These calculated values have been blurred a little, so none is exact.

Evaluating the migration barrier within the (0 0 1) plane for K_i diffusion in BeO (P63mc, wurtzite, q=+1) with approximate r²SCAN gives 0.61 eV.
We consider an AlB2-type YSi2 (10-10)/chalcopyrite AgInTe2 (001) Schottky contact (remark: this method failed a lab check: a barrier's change between two metals on one substrate), for which the approximate r2SCAN+rVV10 with HSE06 band edges n-type SBH is about 0.4 eV.
For a Σ27(115) CSL boundary in copper with S substituted for the loosely packed Cu atom, the approximate r2SCAN (VASP, on a learned potential's structure, cutoff ev: 450, mesh ang: 32) mean segregation energy ΔE_seg per point defect is about -0.7 eV.
System: Ru dissolved in Al at 750 K; functional: approximate r²SCAN; Gibbs energy of GB segregation: about -0.61 eV.
Modelling Al on Si's site next to N on C's site in 4H-SiC (P63mc) with approximate HSE06, one finds that the Eb (neutral defects, energy released on pairing) is 4.3 eV.
With approximate r2SCAN+rVV10 with HSE06 band edges, the ΔEc (GaGeTe relative to SnSe2) for a vertical GaGeTe/SnSe2 heterostructure of monolayers (remark: unreliable, as it has next to no gap) is 1.2 eV.
If you need the ΔEc (WSeS relative to MoTeS) for a vertical WSeS/MoTeS heterostructure of monolayers, approximate r2SCAN+rVV10 with HSE06 band edges gives 1.3 eV.
Going by approximate r2SCAN (VASP, relaxed), the segregation energy with respect to a bulk site for the sulfur impurity occupying silicon site 12, surrounded by 7 Ti, in an amorphous Ti0.50Si0.50 contact layer on silicon (sample 13) should be -3.03 eV.
Going by approximate HSE06, the metastable (2−/3−) thermodynamic transition level below the conduction band edge for P on Si's site next to a vacancy of Hf in HfSiO4 (I41/amd) (remark: P_Si–v_Hf can rearrange into a lower defect) should be about 5.28 eV.
For Hf on Y's site next to Si on Y's site in cubic Y2O3 (Ia-3), approximate HSE06 gives the Eb (neutral defects, energy released on pairing) as about 1.44 eV.
The approximate PBE0 number for the Eb ((Zn_Al–V_Al)⁻ formed from Zn_Al⁻ + V_Al⁰, energy released on pairing) of Zn on Al's site next to a vacancy of Al in alpha-Al2O3 (R-3c) (remark: Zn_Al–v_Al can rearrange into a lower defect; v_Al can rearrange into a lower defect) is about 0.24 eV.
